Estimates, from a fitted model

# ML-estimated formation enthalpy [eV/atom]; ML-estimated Debye temperature θ_D [K]; ML-estimated room-temperature thermal conductivity [W/(cm K)]; ML-estimated compression modulus [GPa]
K4O6: -1.09 280 0.0170 30.9
B<sub>2</sub>O<sub>6</sub>W: -2.36 400 0.084 46.7
Cl<sub>6</sub>IRu: -0.52 150 0.0108 9.8
ordered K<sub>0.5</sub>Li<sub>0.5</sub>F: -3.07 430 0.0408 41.9
strontium lutetium oxide [Pnma]: -3.67 390 0.0265 129
Ce<sub>2</sub>GeSi<sub>2</sub>Zr: -0.86 310 0.0238 85
Ca<sub>3</sub>CdP<sub>5</sub>: -0.92 360 0.0177 57
Zn<sub>2.95</sub>Cd<sub>0.05</sub>Br<sub>0.98</sub>O<sub>0.05</sub>: -0.46 220 0.0226 42.0
MgBi: -0.27 160 0.162 35.3
Ge<sub>4</sub>O<sub>18</sub>SrY<sub>6</sub>: -3.18 460 0.0286 127
AuCoS<sub>4</sub>Sb: -0.31 220 0.0118 45.4
In<sub>2</sub>Se<sub>5</sub>: -0.43 170 0.0071 23.1
LiI<sub>0.8</sub>H<sub>0.2</sub>: -1.16 190 0.0090 17.6
ScLa: -0.07 200 0.118 38.4
Gd2SiO5: -3.66 410 0.0273 116
CsDyF<sub>4</sub>: -3.95 240 0.0173 42.6
Br<sub>12</sub>Fe<sub>2</sub>Li<sub>6</sub>Pd: -1.31 180 0.0092 20.8
scandium(III) hydride [P6<sub>3</sub>cm]: -0.52 720 0.121 86
GeMn<sub>7</sub>O<sub>12</sub>: -2.03 530 0.0421 174
Cr<sub>2</sub>EuMoO<sub>10</sub>W: -2.48 460 0.0304 140
FeHf: -0.29 370 0.57 163
SrAu2F8: -1.98 170 0.0100 20.9
MgTeO4: -1.88 570 0.181 154
TeCl2: -0.51 150 0.0122 14.9
F<sub>22</sub>Sn<sub>3</sub>Zr<sub>4</sub>: -3.43 290 0.0120 48.1
BiS<sub>0.26</sub>Se<sub>0.74</sub>I: -0.37 130 0.0058 23.3
CsTaO3: -2.87 260 0.0324 65
Ag<sub>3</sub>Y: -0.23 220 0.423 81
Cl<sub>6</sub>Cs<sub>2</sub>RbSc: -2.43 180 0.0075 18.1
Cs3GaMg2H10: -0.32 240 0.0138 18.4
C<sub>2</sub>Er<sub>2</sub>O<sub>13</sub>Sr<sub>2</sub>Ti<sub>2</sub>: -3.04 420 0.0157 102
In<sub>3</sub>Mg<sub>2</sub>: -0.14 200 0.72 44.2